Learned estimates of DFT results for materials that may not exist (not simulated directly).

Q: What does ML-r2SCAN with HSE06's shift give for amorphous Ge44Si19Te37 (remark: a learned potential made the glass; this method failed a lab check)?
A: The estimated Tauc gap is 0.56 eV.

Q: What does ML-r2SCAN with HSE06's shift give for glassy Ag₁₁Sb₉Te₈₀ (at.%) (remark: a learned potential made the glass; this method failed a lab check)?
A: The estimated Tauc gap is 0.36 eV.

Q: What does ML-r2SCAN with HSE06's shift give for glassy (HfO₂)₀.₆₃₉(La₂O₃)₀.₃₀₆(Al₂O₃)₀.₀₅₄ (remark: a learned potential made the glass; this method failed a lab check)?
A: The estimated Tauc gap is 5.46 eV.

Q: What does ML-r2SCAN with HSE06's shift give for glassy As₂₈Te₂₈Se₄₄ (at.%) (remark: a learned potential made the glass; this method failed a lab check)?
A: The estimated Tauc gap is 1.04 eV.

Q: What does ML-r2SCAN with HSE06's shift give for amorphous Zr55Ta29Fe16 oxide (remark: a learned potential made the glass; this method failed a lab check)?
A: The estimated Tauc gap is 4.55 eV.

Task: estimate the ML-r2SCAN with HSE06's shift result for melt-quenched amorphous Sc₇₄Ge₈Sb₁₈ (at.%) (remark: a learned potential made the glass; this method failed a lab check).
Answer: estimated Tauc gap 2.53 eV

Task: estimate the ML-r2SCAN with HSE06's shift result for amorphous La50Hf39Te6Pb5 oxide (remark: a learned potential made the glass; this method failed a lab check).
Answer: estimated Tauc gap 4.24 eV

Task: estimate the ML-r2SCAN with HSE06's shift result for amorphous Hf58La42 oxynitride with 22% N (remark: a learned potential made the glass; this method failed a lab check).
Answer: estimated Tauc gap 3.74 eV

Q: What does ML-r2SCAN with HSE06's shift give for amorphous Ca89Bi11 oxide (remark: a learned potential made the glass; this method failed a lab check)?
A: The estimated Tauc gap is 3.36 eV.

Task: estimate the ML-r2SCAN with HSE06's shift result for glassy Ta₀.₄₃Ge₀.₃₅Zr₀.₂₂O₁.₈₆₉N₀.₂₃₁ (remark: a learned potential made the glass; this method failed a lab check).
Answer: estimated Tauc gap 4.17 eV

Task: estimate the ML-r2SCAN with HSE06's shift result for glassy (Ta₂O₅)₀.₄₁₈(CaO)₀.₅₈₂ (remark: a learned potential made the glass; this method failed a lab check).
Answer: estimated Tauc gap 5.01 eV

Q: What does ML-r2SCAN with HSE06's shift give for glassy Ge₁₁Si₉As₂₉Te₅₁ (at.%) (remark: a learned potential made the glass; this method failed a lab check)?
A: The estimated Tauc gap is 0.77 eV.

Task: estimate the ML-r2SCAN with HSE06's shift result for glassy In₄Ge₂₇Te₃₂Se₃₇ (at.%) (remark: a learned potential made the glass; this method failed a lab check).
Answer: estimated Tauc gap 0.90 eV

Q: What does ML-r2SCAN with HSE06's shift give for glassy (Al₂O₃)₀.₅₅(HfO₂)₀.₃₇₂(TiO₂)₀.₀₇₈ (remark: a learned potential made the glass; this method failed a lab check)?
A: The estimated Tauc gap is 4.46 eV.

Q: What does ML-r2SCAN with HSE06's shift give for glassy Si₀.₅₁Hf₀.₄₉O₁.₄₀₅N₀.₃₉₆ (remark: a learned potential made the glass; this method failed a lab check)?
A: The estimated Tauc gap is 4.49 eV.

Q: What does ML-r2SCAN with HSE06's shift give for amorphous Si67Ba26Zr7 oxide (remark: a learned potential made the glass; this method failed a lab check)?
A: The estimated Tauc gap is 5.97 eV.

Task: estimate the ML-r2SCAN with HSE06's shift result for glassy (Ga₂O₃)₀.₄₂₉(ZrO₂)₀.₄₈₆(PbO)₀.₀₈₆ (remark: a learned potential made the glass; this method failed a lab check).
Answer: estimated Tauc gap 4.41 eV

Task: estimate the ML-r2SCAN with HSE06's shift result for amorphous Na41Si36P23 oxide (remark: a learned potential made the glass; this method failed a lab check).
Answer: estimated Tauc gap 6.31 eV

Task: estimate the ML-r2SCAN with HSE06's shift result for glassy In₂₃Ge₂₂Te₅₅ (at.%) (remark: a learned potential made the glass; this method failed a lab check).
Answer: estimated Tauc gap 0.57 eV

Task: estimate the ML-r2SCAN with HSE06's shift result for glassy (Al₂O₃)₀.₆₇(La₂O₃)₀.₃₃ (remark: a learned potential made the glass; this method failed a lab check).
Answer: estimated Tauc gap 5.97 eV

Q: What does ML-r2SCAN with HSE06's shift give for amorphous Si37Hf34Fe29 oxide (remark: a learned potential made the glass; this method failed a lab check)?
A: The estimated Tauc gap is 4.54 eV.

Q: What does ML-r2SCAN with HSE06's shift give for glassy (MgO)₀.₄₃(HfO₂)₀.₃₂₃(ZrO₂)₀.₁₇₂(Nb₂O₅)₀.₀₇₅ (remark: a learned potential made the glass; this method failed a lab check)?
A: The estimated Tauc gap is 4.60 eV.

Q: What does ML-r2SCAN with HSE06's shift give for amorphous Sb63As20Al17 (remark: a learned potential made the glass; this method failed a lab check)?
A: The estimated Tauc gap is 0.49 eV.

Task: estimate the ML-r2SCAN with HSE06's shift result for amorphous silicon boron aluminum oxide (B/(Si+B+Al) = 0.29, Al/(Si+B+Al) = 0.09) (remark: a learned potential made the glass; this method failed a lab check).
Answer: estimated Tauc gap 7.79 eV

Task: estimate the ML-r2SCAN with HSE06's shift result for amorphous W42Zr39Hf13Te6 oxide (remark: a learned potential made the glass; this method failed a lab check).
Answer: estimated Tauc gap 4.13 eV

Q: What does ML-r2SCAN with HSE06's shift give for glassy (SiO₂)₀.₆₃(B₂O₃)₀.₀₈₇(BaO)₀.₁₅₂(CaO)₀.₁₃ (remark: a learned potential made the glass; this method failed a lab check)?
A: The estimated Tauc gap is 6.59 eV.

Q: What does ML-r2SCAN with HSE06's shift give for glassy (HfO₂)₀.₇₂₃(TiO₂)₀.₂₁₃(Nb₂O₅)₀.₀₃₇(La₂O₃)₀.₀₂₇ (remark: a learned potential made the glass; this method failed a lab check)?
A: The estimated Tauc gap is 4.32 eV.

Q: What does ML-r2SCAN with HSE06's shift give for amorphous Ti35Y24Zr22Lu19 oxide (remark: a learned potential made the glass; this method failed a lab check)?
A: The estimated Tauc gap is 4.44 eV.

Q: What does ML-r2SCAN with HSE06's shift give for amorphous P81Ti7Ba7Cr5 oxide (remark: a learned potential made the glass; this method failed a lab check)?
A: The estimated Tauc gap is 4.44 eV.

Task: estimate the ML-r2SCAN with HSE06's shift result for glassy In₈B₁₁Te₅₁Se₃₀ (at.%) (remark: a learned potential made the glass; this method failed a lab check).
Answer: estimated Tauc gap 0.83 eV

Task: estimate the ML-r2SCAN with HSE06's shift result for amorphous La92Fe8 oxide (remark: a learned potential made the glass; this method failed a lab check).
Answer: estimated Tauc gap 4.49 eV

Task: estimate the ML-r2SCAN with HSE06's shift result for amorphous Al42Si24Zn22La12 oxide (remark: a learned potential made the glass; this method failed a lab check).
Answer: estimated Tauc gap 5.42 eV